Estimated by a model fitted to DFT

quartz-type GeO2, Be_Ge-V_O pair
functional: ML-HSE06
remark: shallow levels aren't counted
-1/-2 level, VBM-referenced: 4.41 eV